Within ML-r2SCAN with hybrid band edges, amorphous Ge0.6Zr0.4O2 on 4H-SiC (remark: a learned potential made the glass; this method failed a lab check) is found to have a conduction band discontinuity (Ge₀.₆Zr₀.₄O₂ minus 4H-SiC) of 0.5 eV.
Ta6Mo2Rh (C2/m) was studied in ML-r2SCAN, where its E_form equals -0.2 eV per atom.
Tb₃Sc₂Se₃F₇ (P4/nmm, No. 129) was studied in ML-r2SCAN, where its CBM effective mass equals 1.1 m_0.
amorphous C47H24W29 at 2.321 g/cm³ was studied in ML-r2SCAN+rVV10 (remark: a learned potential made the glass), where its energy of formation from the elements equals 0.3 eV per atom.
Mg₂PtAg (Fm3̄m, No. 225) was studied in ML-r2SCAN, where its estimated electronic band gap equals 0.0 eV.
Within ML-r2SCAN, RuGe₅₃ (F4̄3m, No. 216) is found to have a shear modulus of 50 GPa.
Sr₂CaSn₉O₁₂ (P4₂/mnm, No. 136) was studied in ML-r2SCAN, where its electronic contribution to the dielectric constant from r2SCAN equals 5.6.
Within ML-r2SCAN+rVV10 with HSE06 band edges, gold(111) deposited on trigonal boria-type boron oxide (011̄1) is found to have a Schottky barrier Φ_n of 3.9 eV.
BL CuBr₂ was studied in ML-r2SCAN+rVV10 (remark: this method failed a lab check), where its W_sep equals 0.22 J m⁻².
Cr₃GeTe₂S₂ (P4/mmm, No. 123) was studied in ML-r2SCAN, where its plasma energy ħω_p equals 2.9 eV.
SrLa₃In₂Ni₅ (I4/mmm, No. 139) was studied in ML-r2SCAN, where its r2SCAN plasma frequency equals 2.9 eV.
Cs4Ac6Ag3F25 (Cm) was studied in ML-r2SCAN+U (remark: without LO-TO splitting), where its highest phonon wavenumber at q = 0 (without LO–TO splitting) equals 413 cm^-1.
Within ML-r2SCAN+rVV10, a cubic YAg(100)/hexagonal ruthenium(0001) junction (remark: this method failed a lab check) is found to have an ideal work of separation of 3.8 J m⁻².
Within ML-r2SCAN, K4BeO3 (R-3m) is found to have an E_form of -1.7 eV per atom.
Na₂Nd₂NpS₆ (C2/m, No. 12) was studied in ML-r2SCAN+rVV10, where its CBM effective mass equals 6 m_0.
Within ML-r2SCAN+D3, amorphous Se-Ga-Si (26 at.% Ga and 20 at.% Si, balance Se) (remark: a learned potential made the glass) is found to have a form. energy of -0.4 eV per atom.